| Formula | Space group | Theory | Result |
|---|---|---|---|
| SrF2Co3 (21-30) | P6/mmm | ML-GGA-PBEsol | surface energy σ 0.84 J m-2 |
| CdGaAsO | R3m | ML-r2SCAN meta-GGA | effective mass of holes 0.44 m_e |